ML-DFT-r2SCAN gives HfNb on top of a-Al<sub>2</sub>O<sub>3</sub>, interfacial oxygen 7 nm⁻² (remark: a learned potential made the glass; this method failed a lab check) a metal gate effective work function of 3.61 eV.
ML-DFT-r2SCAN predicts that amorphous Ta74Hf13Ti13 oxide (remark: a learned potential made the glass) has a dielectric constant κ (static) of 19.6.
ML-r²SCAN with HSE06's shift gives a-Ge<sub>34</sub>Sb<sub>62</sub>Te<sub>4</sub> (remark: a learned potential made the glass; this method failed a lab check) a predicted Tauc band gap of 0.27 eV.
ML-r²SCAN+rVV10 predicts that a Sc(0001) contact to 1L SnO has a rigid work of separation of 1.45 J/m^2.